crystal  space group  functional  resistivity at 300 K [μΩ cm]
tetragonal Ga₂Co₂Si₂MoRu  #123  ML-r2SCAN  12.5
triclinic SrCo₂Si₂Ge₃  #1  ML-r2SCAN  53
SmNbOs4  P6/mmm  ML-PBEsol  77
cubic ZrMg  #221  ML-r2SCAN  30.4